TiW8 (I4/mmm) by ML-r2SCAN → ΔEf -0.1 eV atom⁻¹